These notes report only estimates from a machine-learned model of what the named methods would give, not calculations or measurements. Some random noise has been added.

Going by ML-predicted r2SCAN, the separation energy per unit area (after relaxation, impurity kept on the side that minimizes the energy) for Ni(111)/Ta-ended ε-TaN-structured TaN(0001) with H at 4.3 atoms per nm² between film and substrate (remark: not checked against measurements) should be 4.4 J m⁻².
Evaluating the relaxed adhesion energy (work per area to split the interface, minimized over which surface keeps the impurity) for the Sb(0001)/TaSi2(10-11) interface after the addition of a sheet density of 1.0e15 Al atoms per cm² (remark: this method has passed no lab check, and failed one on pairs that react) with ML-predicted r2SCAN+rVV10 gives 1.0 J m⁻².
Result for a layer of CuZn(110) on a substrate of ZrN(001) with B at a coverage of 1/4 ML sandwiched between them (remark: not checked against measurements), ML-predicted r2SCAN level, work of adhesion (energy per area to part the interface into relaxed surfaces, leaving the impurity where the energy is lower): 2.37 J m⁻².
Note that the ML-predicted r2SCAN+rVV10 relaxed separation work (lower of the values for leaving the impurity on the film or on the substrate) for Ga(010) in contact with WSi2(001) across an interface containing 2.2 F atoms per square nanometre (remark: this method has passed no lab check, and failed one on pairs that react) is 1.9 J m⁻².
Note that the ML-predicted r2SCAN interfacial work of separation for a layer of Ag(001) on a substrate of Ta-ended Ta2AlC(0001) with an amount of H equivalent to 0.82 ML sandwiched between them (remark: not checked against measurements) is 1.53 J m⁻².
Next is an interface holding Ti at a coverage of 0.42 ML between Cu(111) and MoB2(10-14) (remark: this method has passed no lab check, and failed one on pairs that react), where ML-predicted r2SCAN+rVV10 puts the relaxed work of adhesion at about 2.8 J m⁻².
ML-predicted r2SCAN+rVV10 work of separation after relaxation for Os(0001) on rutile-structured TiO2(100) with H at a coverage of 0.40 ML trapped beneath the film (remark: this method failed a lab check: a work of adhesion's change between two substrates): 1.2 J m⁻².
For the interface between Ir(111) and YTaO4(010) containing 2.5 atoms/nm² of Ti (remark: not checked against measurements), the interfacial work of separation (both surfaces relaxed, impurity retained by the one that binds it more strongly) at the ML-predicted r2SCAN level of theory is 0.8 J m⁻².
For an interface holding 1.1e15 B atoms per square centimetre between Cu3Au(111) and CaF2(111) (remark: not checked against measurements), the relaxed work of separation expected from ML-predicted r2SCAN is about 0.04 J m⁻².
Within ML-predicted r2SCAN+rVV10, the relaxed work of separation (cost per unit area of detaching the film, with the impurity on the more favourable face) for WO3(001) covered first with 2.8 atoms/nm² of H and then with Pt(111) (remark: this method failed a lab check: a work of adhesion's change between two substrates) comes to 0.64 J m⁻².
For the relaxed work of separation of an overlayer of Sn(100) on MoO2(100) with S at a coverage of 0.92 ML at the buried interface (remark: not checked against measurements), ML-predicted r2SCAN yields about 0.9 J m⁻².
ML-predicted r2SCAN predicts the film-substrate work of separation (including relaxation, with the impurity remaining on the surface where it is more stable) for the CuAu(101)/C49-structured TiSi2(010) boundary decorated with S at a dose of 1.1e15 cm^-2 (remark: not checked against measurements) to be 0.4 J m⁻².
For the interfacial work of separation (both surfaces relaxed, impurity retained by the one that binds it more strongly) of Zr-ended ZrB2(0001) coated with Ba(110), with S at a dose of 2.9e14 cm^-2 at the boundary (remark: this method has passed no lab check, and failed one on pairs that react), ML-predicted r2SCAN+rVV10 yields 1.8 J m⁻².
For Sn(100) in contact with Mo-ended SrMoO3(001) across an interface containing 4.2 atoms of O per square nanometre (remark: not checked against measurements), the relaxed work of separation at the ML-predicted r2SCAN level of theory is about 0.14 J m⁻².
At the ML-predicted r2SCAN level, the relaxed separation work (lower of the values for leaving the impurity on the film or on the substrate) for the Al(111)/C49-structured TiSi2(010) junction incorporating 10.4 N atoms per square nanometre (remark: not checked against measurements) is 0.9 J m⁻².
With the ML-predicted r2SCAN+rVV10 functional, the work of separation (relaxed, with the impurity staying on whichever surface gives the lower energy) for the Os(0001)/tetragonal zirconia-structured HfO2(101) interface with an amount of C equivalent to 0.86 ML (remark: this method failed a lab check: a work of adhesion's change between two substrates) works out to about 1.4 J m⁻².
The entry for Os(0001) on rutile-structured GeO2(110) with C at 0.08 monolayer coverage trapped beneath the film (remark: not checked against measurements) records the ML-predicted r2SCAN relaxed separation work as 0.77 J m⁻².
For reference, the ML-predicted r2SCAN+rVV10 separation energy per unit area (after relaxation, impurity kept on the side that minimizes the energy) for Pt(001) on NaTaO3(120) with 2.7e14 B atoms per square centimetre where the two meet (remark: this method failed a lab check: a work of adhesion's change between two substrates) is 1.1 J m⁻².
